# Neural-network predictions

formula & theory & remark & result \\
\hline
amorphous GaSbTe (atomic ratio Ga:Sb:Te = 15:5:80) & ML-r2SCAN+D3 & a learned potential made the glass & predicted gap without tail states 0.90 eV \\
RhAs contact on Si(111), with segregated Ge & ML-DFT (r2SCAN) & - & interface energy 0.12 J/m² \\